Machine-learned estimates follow: all values approximate what the named method would give, and none is a calculation or measurement. Some random noise has been added.

The predicted binding energy E_b (positive = bound) for neutral pair from neutral constituents for interstitial N complexed with interstitial Fe in rutile stannic oxide, using estimated HSE, is 2.9 eV.
For the TiAl (101)/HfO₂ (001) (tetragonal zirconia structure) interface with 7.9 B atoms per square nanometre (remark: this method failed a lab check: a work of adhesion's change between two substrates), the impurity-modified work of separation at the estimated r2SCAN+rVV10 level of theory is 1.6 J m-2.
Density functional theory with estimated r²SCAN puts the segregation energy (final minus initial energy as the dopant leaves the semiconductor interior for the best interface site) for Se on the Si sublattice at the interface between Mo₃Ge and Si (100) (remark: an idealized interface) at about -2.30 eV.
Note that the estimated HSE complex binding energy (neutral pair from neutral constituents, energy cost of separating the pair) for the (Se_Si–Zn_i) defect complex in Si-I is 1.2 eV.
Q: What is the estimated r²SCAN impurity-modified work of separation for MoO₂ (100) (tugarinovite type) covered first with a sheet density of 8.5e14 C atoms per cm² and then with Pd (001) (remark: not checked against measurements)? A: 0.3 J m-2.
Q: What is the estimated r2SCAN+rVV10 relaxed work of separation (impurity left on the energetically preferred surface) for the interface between Ir (111) and ZnTiO₃ (0001) (ilmenite type) containing 6.8e14 Mn atoms per square centimetre (remark: this method failed a lab check: a work of adhesion's change between two substrates)? A: 3.1 J m-2.
The estimated HSE data give the binding energy of the complex for neutral defects (positive = bound) for the Ta(Si)–Ba(Ge) pair in zinc-blende Si₀.₅Ge₀.₅ (ordered alloy structure) as 3.4 eV.
With exchange and correlation described by estimated HSE, the interstitial trapping energy for Ta at an interstitial site held at a complex of one vacancy and two In on adjoining lattice sites in Si (remark: all defects neutral) is 2.1 eV.
In this work, the binding energy (neutral defects, > 0 is attractive) for a Fe_Y-Si_O pair in C-type Y2O3 at the estimated HSE level is 3.1 eV.
For the complex formed by the gold interstitial and the molybdenum interstitial in cassiterite (stannic oxide), estimated HSE gives the binding energy (positive if they attract) (between neutral defects) as 1.9 eV.
Note on the interface between Ni (001) and LiTaO₃ (11-20) (lithium niobate type) containing S at an areal density of 2.5 nm^-2 (remark: not checked against measurements): relaxed interfacial work of separation with estimated r²SCAN is 0.8 J m-2.
In this work, the relaxed separation energy per unit area for In (101) in contact with SrMoO₃ (110) (cubic perovskite type) across an interface containing O at 7.2 atoms per nm² (remark: this method has passed no lab check, and failed one on pairs that react) at the estimated r2SCAN+rVV10 level is 1.7 J m-2.
Based on estimated HSE, the binding energy of the complex (neutral pair from neutral constituents, positive if bound) for a H_Si-N_i pair in zinc blende Si0.5Ge0.5 (F-43m, no. 216, ordered alloy) is estimated at 1.98 eV.
For ZnGa₂O₄ (001) (spinel type) coated with Ir (111), with a sheet density of 1.2e15 Mn atoms per cm² at the boundary (remark: not checked against measurements), the estimated r²SCAN relaxed film-substrate work of separation is 2.4 J m-2.
